Estimated by a model fitted to DFT

Compound; Symmetry; System; Functional; Migration barrier [eV]
Ga2O3; C2/m; Si migration by the interstitial mechanism, β-phase, charge 0; ML-estimated r2SCAN; 0.64
rutile germanium dioxide; P42/mnm; interstitial vanadium diffusion, triply positive; ML-r2SCAN; 1.01
3C-silicon carbide; F-43m; Si-vacancy-assisted migration of Si-site H, singly positive; ML-predicted r2SCAN; 4.23
fluorite-type calcium fluoride; Fm-3m; interstitial Mo (Mo_i) diffusion, doubly positive; ML-predicted HSE06; 1.82
zinc-blende ZnTe; F-43m; interstitial Cr (Cr_i) diffusion, triply positive; surrogate HSE06; 1.19
ordered zinc-blende In0.5Ga0.5As; P-4m2; interstitial Pt (Pt_i) diffusion, doubly positive; surrogate r2SCAN; 0.79
zinc-blende ZnSe; F-43m; interstitial Ga (Ga_i) diffusion, triply positive; surrogate HSE06; 1.32
diamond-cubic silicon; Fd-3m; Si-vacancy-assisted migration of Si-site Mn, doubly positive; ML-estimated HSE06; 1.62
bixbyite scandium oxide; Ia-3; interstitial N (N_i) diffusion, singly negative; ML-HSE06; 1.68
θ-alumina; C2/m; interstitial As (As_i) diffusion, net charge +5; ML-predicted HSE06; 2.1
zinc-blende gallium phosphide; F-43m; interstitial Na (Na_i) diffusion, singly positive; surrogate r2SCAN; 1.05
orthorhombic disilicon dinitride oxide; Cmc21; interstitial Sn (Sn_i) diffusion, net charge 0; estimated HSE06; 0.9